These calculated values have been blurred a little, so none is exact

Within approximate r2SCAN, interstitial Li (Li_i) diffusion in BN (boron nitride) [F-43m, #216] (zinc-blende, +1 charge state) is found to have a 3D migration barrier of 1.3 eV.
Within approximate HSE06, interstitial Pt (Pt_i) diffusion in CdTe (cadmium telluride) [F-43m, #216] (zinc-blende, neutral) is found to have a 3D migration barrier of 1.01 eV.
Interstitial H (H_i) diffusion in NiSi2 (nickel disilicide) [Fm-3m, #225] (fluorite-type) was studied in approximate r2SCAN (remark: The final single points moved r2SCAN's barrier by +0.24 eV, so it depends on the k-points, or on which electronic state a run finds), where its 3D migration barrier equals 0.4 eV.
Within approximate HSE06, interstitial Sn (Sn_i) diffusion in Al2O3 (alumina) [R-3c, #167] (corundum, neutral) (remark: In r2SCAN a form with the displaced host atom further from the guest, or the host further rearranged, lies up to 0.4 eV below the lowest compact form) is found to have a 3D migration barrier of 2.57 eV.
Within approximate HSE06, He migration by the interstitial mechanism in SiGe [F-43m] (ordered zinc-blende, charge 0) is found to have a 3D migration barrier of 0.93 eV.
Migration of the N_O–Va_O pair in Y2O3 (yttrium oxide) [Ia-3, #206] (bixbyite, -1 charge state) was studied in approximate r2SCAN (remark: At the highest saddle the closed shell isn't the lowest electronic state), where its 3D migration barrier equals 2.68 eV.
Within approximate HSE06, Si migration by the interstitial mechanism in WS2 [P63/mmc] (bulk 2H, charge 0) is found to have a ΔE_m for migration in the (0 0 1) plane of 0.34 eV.